Machine-learning estimates, not calculations

Calculations on Ag on Cd's site next to W on Cd's site in zinc-blende CdTe [F-43m] with ML-HSE06 (remark: shallow levels aren't counted) yield a transition level below conduction band (+1/0) of 0.6 eV. Calculations on a Li–Hf defect pair (Li_i–Hf_Ga) in beta-Ga2O3 [C2/m] with ML-HSE06 yield a binding energy (positive if they attract) (between neutral defects) of -0.39 eV. With ML-HSE06, we obtain for Si on Al's site next to interstitial Ni in α-Al2O3 [R-3c] a binding energy (positive if they attract) (Fermi level at the conduction band's bottom) of 1.76 eV. Calculations on a Cu–Cr defect pair (Cu_i–Cr_i) in zinc-blende Si0.5Ge0.5 (ordered alloy) with estimated HSE06 (remark: shallow levels aren't counted) yield a transition level above valence band (+2/+1) of 0.32 eV. With estimated HSE06, we obtain for a F–Se defect pair (F_i–Se_Si) in diamond cubic Si a binding energy (positive if they attract) (Fermi level at the conduction band's bottom) of 0.84 eV. With ML-HSE06, we obtain for K migration by the vacancy mechanism in SiC [P63mc] (4H, on Si's site, paired with a vacancy of Si, charge +1) a migration barrier of 5.45 eV. Calculations on a K–H defect pair (K_i–H_i) in alpha-quartz SiO2 [P3221] with surrogate HSE06 yield a binding energy (positive if they attract) (H_i(-1) + K_i(+1) → H_i–K_i(0)) of 1.84 eV. With estimated HSE06, we obtain for a F–Ca defect pair (F_i–Ca_Ge) in diamond-cubic Ge (remark: shallow levels aren't counted) a transition level below conduction band (+1/-1) of 0.57 eV. With estimated HSE06, we obtain for a Fe–C defect pair (FeAl–CN) in wurtzite AlN (remark: shallow levels aren't counted) a transition level above valence band (+1/0) of 0.7 eV. With ML-predicted HSE06, we obtain for a Na–Te defect pair (Na_i–Te_O) in monoclinic HfO2 a binding energy (positive if they attract) (Te_O(+4) + Na_i(+1) → Te_O–Na_i(+5)) of -0.47 eV. With ML-HSE06, we obtain for a Se–S defect pair (SeO–SO) in quartz-type GeO2 (remark: shallow levels aren't counted) a transition level below conduction band (+2/+1) of 3.46 eV. With surrogate HSE06, we obtain for a W–B defect pair (WC–BC) in diamond (C) a binding energy (positive if they attract) (Fermi level at the valence band's top) of 2.95 eV. Calculations on interstitial Pt diffusion in ZrO2 [P42/nmc] (tetragonal, +4 charge state) with ML-estimated r2SCAN yield a migration barrier of 2.69 eV. With estimated HSE06, we obtain for a Na–Ga defect pair (Na_i–Ga_O) in cuprite Cu2O (remark: shallow levels aren't counted) a transition level above valence band (+2/0) of 0.58 eV. With ML-estimated HSE06, we obtain for a vacancy–As defect pair (VTi–AsTi) in rutile (TiO2) (remark: shallow levels aren't counted) a transition level above valence band (-3/-5) of 2.98 eV. Calculations on a Si–P defect pair (SiMo–PMo) in 2H-MoS2 with estimated HSE06 (remark: shallow levels aren't counted) yield a transition level above valence band (0/-1) of 0.24 eV.